Predictions of a model fitted to DFT for possibly hypothetical materials (not simulated directly):

With ML-r2SCAN, we obtain for Sc3Ni2In3 (space group P-62m) a resistivity at 300 K of 28.3 μΩ cm.
Calculations on Sr3MnCd2F15 (space group P1) (at 300 K) with ML-r2SCAN+U yield an isotopically pure lattice thermal conductivity of 0.98 W/(m K).
With ML-r2SCAN, we obtain for Te$_7$Pt$_3$O$_{20}$ (space group Cmmm) a shear modulus of 37.5 GPa.
Calculations on Au$_6$Ag$_5$Mg (110) (space group Pmn2$_1$) with ML-r2SCAN yield a work function of 4.55 eV.
Calculations on Ga13Sb7RhAu35 (space group Pm) with ML-r2SCAN yield a formation energy of -0.10 eV per atom.
With ML-r2SCAN, we obtain for Bi$_3$Ag$_3$Na$_2$Ba$_6$Sb$_2$ (space group Pmm2) an electronic permittivity by r2SCAN of 12.0.
With ML-r2SCAN+rVV10, we obtain for a neutral sulfur vacancy in IrTi$_2$S$_6$ (space group C2/m) (S-rich) a formation energy of 1.14 eV.
Calculations on FeNa$_2$GeTe$_4$ (space group I-42m) with ML-HSE06 yield a predicted band gap of 1.06 eV.
With ML-HSE06, we obtain for GaHg$_2$AgS$_4$ (010) (space group Pmn2$_1$) (from the bulk band edges) an ionization potential of 6.35 eV.
With ML-r2SCAN+rVV10, we obtain for B-terminated rhenium diboride-structured ReB$_2$(0001) with a Ru(0001) overlayer (remark: this method failed a lab check) a work of separation of 4.17 J/m².
With ML-r2SCAN with HSE06 band edges, we obtain for magnesium incorporated on the aluminum sublattice in AlVO$_4$ (aluminum orthovanadate) (space group I-4) (in the growth that favours it most) (remark: further charges may be stable) a formation energy with Fermi level in mid gap of 1.53 eV.
Calculations on In(101) on SnO2(101) (rutile structure) with ML-r2SCAN+rVV10 with HSE06 band edges yield an electron barrier of -0.29 eV.
With ML-r2SCAN+rVV10, we obtain for a Cd(10-10) contact to 1L ZrSe$_3$ a unrelaxed work of separation of 0.72 J/m².
Calculations on Si$_2$CS$_2$ (001) (space group I-4m2) (from the bulk band edges) with ML-r2SCAN+rVV10 yield an ionization potential of 5.52 eV.
With ML-r2SCAN, we obtain for C and Ge on each other's sites in GeC (space group F-43m) (charge: 0) an energy to exchange two nearby atoms of 5.74 eV.
With ML-r2SCAN+rVV10 with HSE06 band edges, we obtain for TiSi2-type RuAl$_2$(001) on trigonal Rb$_2$PtC$_2$(10-10) a valence offset (film less substrate) of 0.43 eV.
Calculations on a crystalline AlRu/a-Al$_2$O$_3$ stack, with 2 interfacial O atoms per nm² with ML-r2SCAN (remark: a learned potential made the glass; this method failed a lab check) yield an effective work function of 4.48 eV.
With ML-r2SCAN with HSE06 band edges, we obtain for a film of PdGe on SiGe(110) (remark: this method failed a lab check) an electron barrier of 0.79 eV.
Calculations on the KNbO$_3$/PbSnO$_3$ heterojunction, (001) orientation, at the in-plane lattice constant of KTa$_{0.25}$Nb$_{0.75}$O$_3$ with an ML model of a dielectric-dependent hybrid + spin-orbit coupling (remark: this method failed a lab check) yield an electron barrier from the first layer into the second of 0.67 eV.
With ML-r2SCAN, we obtain for CdTlIO$_6$ (space group P312) a hole mass of 4.0 m_e.
With ML-r2SCAN, we obtain for the (010) surface of LiH2PO4 (space group Fdd2) (from the bulk band edges) an ionization potential of 8.18 eV.
With ML-HSE06, we obtain for Mn on Li's site in LiBO2 (space group I-42d) (remark: further charges may be stable) a transition level above valence band (+1/0) of 7.14 eV.
With ML-r2SCAN, we obtain for Ca2Ni2Ge3P3 (space group Fmmm) a predicted band gap of 0.00 eV.
Calculations on Fr2ZnI4 (space group Pnma) with ML-r2SCAN+rVV10 yield a formation energy of -1.32 eV per atom.